- single-layer Sb$_{2}$Te$_{3}$ on a Nb(110) electrode: ML-r²SCAN+rVV10 W$_{ad}$ (unrelaxed) 3.7 J/m2
- single-layer PdSe$_{2}$ on a NbSe$_{2}$ electrode: ML-r²SCAN+rVV10 W$_{ad}$ (unrelaxed) 0.3 J/m2
- single-layer h-BN on a Ti(10$\bar{1}$1) electrode: ML-r²SCAN+rVV10 W$_{ad}$ (unrelaxed) 1.9 J/m2
- monolayer MoS2 on PtTe: ML-r²SCAN+rVV10 W$_{ad}$ (unrelaxed) 0.3 J/m2